Surrogate-model predictions

ML-DFT-r2SCAN predicts that H(i) migration in β-Ga2O3 (C2/m) (1- charge state) has a migration barrier of 0.95 eV.
ML-DFT-HSE06 gives the zirconium-yttrium pair (Zr(Si)–Y(C)) in 4H-SiC (P63mc) a pairing energy for n-type limit, EF = Ec (positive = bound) of 0.41 eV.
ML-predicted DFT-HSE06 gives the copper-cobalt pair (Cu(i)–Co(i)) in diamond cubic Si a pairing energy for Co(i)[1+] + Cu(i)[0] ⇌ (Co(i)–Cu(i))[1+] (positive = bound) of 0.29 eV.
ML-predicted DFT-HSE06 predicts that the lithium-potassium pair (Li(Hf)–K(Hf)) in monoclinic HfO2 (P21/c) (remark: shallow levels aren't counted) has a (2−/4−) level relative to the valence band maximum of 2.19 eV.
ML-predicted DFT-HSE06 predicts that the lithium-fluorine pair (Li(i)–F(O)) in theta-Al2O3 has a pairing energy for F(O)[1−] + Li(i)[1+] ⇌ (F(O)–Li(i))[0] (positive = bound) of 1.44 eV.
ML-predicted DFT-HSE06 predicts that the beryllium-tungsten pair (Be(i)–W(B)) in cubic BN has a pairing energy for neutral pair from neutral constituents (positive = bound) of 2.27 eV.
ML-DFT-HSE06 predicts that the zirconium-aluminum pair (Zr(Si)–Al(Si)) in beta-Si3N4 (P63/m) (remark: shallow levels aren't counted) has a (2−/3−) level's depth below the conduction band minimum of 0.29 eV.
ML-DFT-r2SCAN predicts that diffusion of oxygen-site arsenic via oxygen vacancies in tetragonal ZrO2 (P42/nmc) (1+ charge state) has a migration barrier of 2.63 eV.
estimated DFT-HSE06 predicts that the tantalum-iodine pair (Ta(Al)–I(N)) in wurtzite AlN has a pairing energy for I(N)[0] + Ta(Al)[2−] ⇌ (I(N)–Ta(Al))[2−] (positive = bound) of 1.82 eV.